Estimated by a model fitted to DFT

Task: estimate the estimated DFT-HSE06 result for barium replacing hafnium next to a hafnium vacancy defect in monoclinic hafnium(IV) oxide (remark: shallow levels aren't counted).
Answer: transition level below conduction band (-4/-6) 2.61 eV

Q: What does estimated DFT-HSE06 give for lithium replacing aluminum next to phosphorus replacing oxygen in sapphire (aluminum(III) oxide)?
A: The binding energy (positive if they attract) (between neutral defects) is 4.67 eV.

Task: estimate the surrogate DFT-HSE06 result for La on Si's site next to Si on N's site in β-Si3N4 (P63/m).
Answer: binding energy (positive if they attract) (Fermi level at mid-gap) 1.16 eV

Q: What does ML-predicted DFT-HSE06 give for nitrogen on the oxygen site next to an interstitial vanadium atom in sinoite (disilicon dinitride oxide) (remark: shallow levels aren't counted)?
A: The transition level above valence band (-1/-2) is 6.18 eV.

Task: estimate the estimated DFT-HSE06 result for phosphorus replacing yttrium next to zinc replacing yttrium in cubic yttrium sesquioxide (#206).
Answer: binding energy (positive if they attract) (P_Y(-2) + Zn_Y(-1) → P_Y–Zn_Y(-3)) 0.29 eV

Q: What does surrogate DFT-HSE06 give for a substitutional gold impurity next to an interstitial cobalt atom in diamond cubic elemental silicon (#227)?
A: The binding energy (positive if they attract) (Au_Si(-1) + Co_i(+1) → Au_Si–Co_i(0)) is 1.04 eV.

Task: estimate the ML-estimated DFT-HSE06 result for chlorine replacing oxygen next to silicon replacing zinc in wurtzite zinc monoxide.
Answer: binding energy (positive if they attract) (Cl_O(+1) + Si_Zn(+2) → Cl_O–Si_Zn(+3)) -1.72 eV

Task: estimate the ML-estimated DFT-HSE06 result for diffusion of interstitial silicon in bulk 2H-tungsten(IV) selenide (#194) (doubly negative).
Answer: migration barrier 1.25 eV

Q: What does ML-predicted DFT-HSE06 give for Ca on Ti's site next to Te on O's site in anatase TiO2 (I41/amd) (remark: shallow levels aren't counted)?
A: The transition level above valence band (0/-2) is 2.31 eV.

Q: What does ML-DFT-HSE06 give for P on Ga's site next to Ti on Ga's site in β-Ga2O3 (C2/m) (remark: shallow levels aren't counted)?
A: The transition level above valence band (+2/+1) is 3.61 eV.

Task: estimate the ML-DFT-HSE06 result for arsenic replacing oxygen next to copper replacing indium in bixbyite diindium trioxide (#206).
Answer: binding energy (positive if they attract) (As_O(+2) + Cu_In(-1) → As_O–Cu_In(+1)) 3.98 eV

Task: estimate the surrogate DFT-HSE06 result for palladium replacing carbon next to an interstitial manganese atom in 4H-carborundum.
Answer: binding energy (positive if they attract) (Pd_C(-1) + Mn_i(0) → Pd_C–Mn_i(-1)) 1.67 eV

Q: What does surrogate DFT-HSE06 give for phosphorus replacing oxygen next to an interstitial potassium atom in hafnium zirconate (#7) (long-range-ordered alloy)?
A: The binding energy (positive if they attract) (P_O(-1) + K_i(+1) → P_O–K_i(0)) is 0.41 eV.

Task: estimate the surrogate DFT-HSE06 result for niobium replacing gallium next to tantalum replacing gallium in wurtzite gallium mononitride.
Answer: binding energy (positive if they attract) (Nb_Ga(0) + Ta_Ga(+1) → Nb_Ga–Ta_Ga(+1)) 0.66 eV

Q: What does estimated DFT-HSE06 give for diffusion of interstitial chromium in zinc-blende cadmium(II) telluride (#216) (singly positive)?
A: The migration barrier is 0.52 eV.

Q: What does ML-predicted DFT-HSE06 give for an interstitial fluorine atom next to an interstitial sodium atom in quartz (silicon(IV) oxide) (#154)?
A: The binding energy (positive if they attract) (F_i(-1) + Na_i(+1) → F_i–Na_i(0)) is 1.41 eV.